Q: What does ML-HSE06 + SOC give for a Hg₀.₁₂₅Mg₀.₈₇₅S₀.₅₆₂₅Te₀.₄₃₇₅/InAs heterostructure, strained to GaSb (001) (remark: this method failed a lab check)?
A: The conduction band offset of InAs with respect to Hg₀.₁₂₅Mg₀.₈₇₅S₀.₅₆₂₅Te₀.₄₃₇₅ is -1.16 eV.

Task: estimate the ML-DFT (r2SCAN) result for Ba₂Ru₇O₁₈ (P1̄).
Answer: E_form -1.49 eV atom⁻¹

Q: What does ML-DFT (r2SCAN) give for a (010)-oriented MgPdO₃ surface (C222₁) (from the bulk band edges)?
A: The VBM depth below vacuum is 6.98 eV.

Task: estimate the ML-r2SCAN on a learned potential's paths result for Sᵢ migration in NaLiPuS₃ (P2₁/m) (path: the easiest).
Answer: activation energy for migration 0.53 eV

Q: What does ML-DFT (r2SCAN) give for a (110)-oriented YTaO₄ surface (C2/c) (from the bulk band edges)?
A: The VBM depth below vacuum is 5.64 eV.

Task: estimate the ML-r2SCAN+U result for Mn3V2Bi3O12 (P31).
Answer: E_form -1.96 eV atom⁻¹

Task: estimate the ML-DFT (r2SCAN) result for La2Au3Ge (Fmmm).
Answer: E_form -0.90 eV atom⁻¹

Q: What does ML-hybrid DFT (HSE06) give for the (010) surface of RbCdAuS2 (Pcca) (from the bulk band edges)?
A: The VBM depth below vacuum is 4.50 eV.

Q: What does ML-DFT (r2SCAN) give for LaSc3Zn7Ag5Pt (P21/m)?
A: The G-modulus is 31.1 GPa.

Task: estimate the ML-DFT (r2SCAN) result for In3ZnF6 (I4/m).
Answer: estimated E_gap 1.31 eV

Q: What does ML-r2SCAN+rVV10 give for the AuIn₂(111)–SnS monolayer interface?
A: The unrelaxed W_sep is 0.59 J/m^2.

Q: What does ML-r2SCAN+rVV10 give for amorphous Hf66Si24Mg10 oxide (remark: a learned potential made the glass)?
A: The Young's modulus of elasticity is 125 GPa.

Q: What does ML-DFT (r2SCAN) give for Ca₅Pd₂₅Te₈ (I4/m)?
A: The bulk modulus K is 93 GPa.

Q: What does ML-r2SCAN+rVV10 give for C₁₈H₂₈MnN₆O₂S₂ (P1̄)?
A: The E_form is -0.18 eV atom⁻¹.

Q: What does ML-HSE06 + SOC give for In0.8125Al0.1875P/GaAs0.3125P0.6875 on InAs(110) (remark: this method failed a lab check)?
A: The conduction band offset of GaAs₀.₃₁₂₅P₀.₆₈₇₅ with respect to In₀.₈₁₂₅Al₀.₁₈₇₅P is -0.29 eV.

Q: What does ML-r2SCAN+rVV10 give for Al₀.₆₈La₀.₁₆Hf₀.₁₆O₀.₇₅₇N₀.₅₄₈ glass (remark: a learned potential made the glass)?
A: The ρ is 5.07 g/cm3.

Q: What does ML-r2SCAN+rVV10 give for CdMnGa₄Se₈ (P4̄)?
A: The hole mass is 2.33 mₑ.

Task: estimate the ML-r2SCAN+rVV10 result for the (010) surface of Au2(MoS3)2(MoS4) (Cmc21).
Answer: surface energy 0.16 J/m^2

Q: What does ML-hybrid DFT (HSE06) give for NaMn2Cd2Mo3O12 (Fdd2)?
A: The electronic dielectric constant is 5.51.

Task: estimate the ML-r2SCAN+U result for a neutral oxygen vacancy in Zn₂FeSbO₆ (R3) (O-rich growth conditions).
Answer: defect formation energy 3.77 eV

Task: estimate the ML-DFT (r2SCAN) result for Ru and Sr on each other's sites in Sr3Ru (Pnma) (charge: 0).
Answer: site-exchange energy for two neighboring atoms 3.50 eV

Task: estimate the ML-r2SCAN+rVV10 result for the RuO₂(110)–PdS₂ monolayer interface.
Answer: unrelaxed W_sep 0.50 J/m^2

Task: estimate the ML-DFT (r2SCAN) result for LaCuSe₂ (P3m1).
Answer: ε∞ (r2SCAN) 8.6

Q: What does ML-DFT (r2SCAN) give for Ca₂NiUO₆ (P2₁/c) (at a temperature of 300 K)?
A: The κL (isotopically pure) is 4.2 W/(m·K).